Surrogate-model predictions

surrogate DFT (r2SCAN) predicts that Ga migration by the interstitial mechanism in ZnTe [F-43m] (zinc-blende, charge +3) has a migration barrier of 1 eV.

surrogate DFT (r2SCAN) gives diffusion of interstitial vanadium in zincblende AlAs (+2 charge state) a migration barrier of 1.64 eV.

ML-DFT (r2SCAN) gives Hf migration by the interstitial mechanism in InGaAs2 [P-4m2] (ordered zinc-blende, charge +4) a migration barrier of 1.72 eV.

ML-hybrid DFT (HSE06) gives V_Si-mediated Fe_Si diffusion in 4H-SiC (-2 charge state) a migration barrier of 3.75 eV.